Machine-learning estimates, not calculations

Compound; Symmetry; Case; Method; Remark; Result
2H-MoS2; P63/mmc; Ag on Mo's site next to N on S's site; estimated HSE06 hybrid DFT; shallow levels aren't counted; transition level ε(−/0) measured from the VBM 0.35 eV
h-BN; P63/mmc; As on B's site next to B on N's site; estimated HSE06 hybrid DFT; shallow levels aren't counted; transition level ε(−/0) measured from the VBM 4.58 eV
aluminium nitride; -; Te–C complex (Te_N–C_i); surrogate HSE06 hybrid DFT; shallow levels aren't counted; transition level ε(−/0) measured from the VBM 3.33 eV
baddeleyite-type hafnium(IV) oxide; -; F–Nb complex (F_O–Nb_Hf); ML-estimated HSE06 hybrid DFT; shallow levels aren't counted; transition level ε(2−/0) measured from the VBM 5.67 eV
4H-carborundum; #186; vacancy–Fe complex (V_C–Fe_i); ML-predicted HSE06 hybrid DFT; shallow levels aren't counted; transition level ε(2+/3+) measured from the VBM 0.2 eV
elemental silicon; -; Be–Si complex (Be_Si–Si_i); surrogate HSE06 hybrid DFT; shallow levels aren't counted; transition level ε(0/+) measured from the VBM 0.35 eV
gallium monophosphide; -; vacancy–Cu complex (V_Ga–Cu_i); estimated HSE06 hybrid DFT; shallow levels aren't counted; transition level ε(0/+) measured from the VBM 0.02 eV
α-aluminum(III) oxide; -; C–Sc complex (C_Al–Sc_Al); ML-HSE06 hybrid DFT; shallow levels aren't counted; transition level ε(2+/3+) measured from the VBM 0.21 eV
α-quartz silicon(IV) oxide; -; Sc–vacancy complex (Sc_Si–V_Si); estimated HSE06 hybrid DFT; shallow levels aren't counted; transition level ε(5−/3−) measured from the VBM 6.27 eV
monoclinic ZrO2; P21/c; S on O's site next to interstitial Cr; estimated HSE06 hybrid DFT; shallow levels aren't counted; transition level ε(−/0) measured from the VBM 4.76 eV
cubic yttrium sesquioxide; #206; Hf–In complex (Hf_Y–In_Y); ML-predicted HSE06 hybrid DFT; shallow levels aren't counted; transition level ε(2−/−) measured from the VBM 5.52 eV
zinc-blende GaAs; F-43m; Hf on Ga's site next to N on As's site; estimated HSE06 hybrid DFT; shallow levels aren't counted; transition level ε(0/+) measured from the VBM 1.19 eV